This document contains no calculations or measurements, only machine-learned estimates of what each named method would give. Some random noise has been added.

The ML-predicted HSE06 neutral-pair binding energy for the Zn interstitial with the La-on-Sc substitution as its nearest neighbour in bixbyite Sc2O3 is 0.8 eV.
In this work, the pairing energy (isolated neutral defects minus neutral pair, positive if bound) for Sb occupying one Te site adjacent to the Si_Mo substitutional defect in monolayer MoTe2 at the ML-predicted HSE06 level is about 0.9 eV.
ML-predicted HSE06 defect binding energy (pair and separate parts all uncharged, positive means bound) for an interstitial H atom and Sb occupying one Be site side by side in wurtzite BeO: 0.7 eV.
The ML-predicted HSE06 number for the binding energy of a complex of the Pt_i defect and Ca substituting for Y at nearest-neighbour separation in bixbyite Y2O3 (remark: all defects neutral) is 4.0 eV.
The binding energy (energy released when two neutral defects form a neutral pair) that ML-predicted HSE06 assigns to the Sn-on-W substitution next to an empty Se lattice site in monolayer WSe2 is 1.3 eV.
We report the ML-predicted HSE06 defect-defect binding energy for Cl on the Se sublattice directly beside one Na atom in place of a host W atom in bulk 2H-WSe2 (remark: all defects neutral) as 1.83 eV.
System: wurtzite AlN containing the Li_Al substitutional defect and the Br_N substitutional defect as nearest neighbours; functional: ML-predicted HSE06; binding energy (neutral pair relative to its separate neutral parts, positive if bound): 6.5 eV.
For tetragonal SrTiO3 containing the Au interstitial and one Ru atom in place of a host Sr atom as nearest neighbours, the ML-predicted HSE06 binding energy (cost of moving the two defects far apart, all species neutral) is 4.56 eV.
At the ML-predicted HSE06 level, the pair binding energy for an added Co atom on top of the layer in the first coordination shell of a single Ge atom replacing Te in monolayer MoTe2 (remark: all defects neutral) is 1.3 eV.
The predicted pair binding energy for a pair of adjacent defects in monolayer MoSe2 comprising Cl at a site normally held by Se and Te on the Se sublattice (remark: all defects neutral), using ML-predicted HSE06, is 0.4 eV.
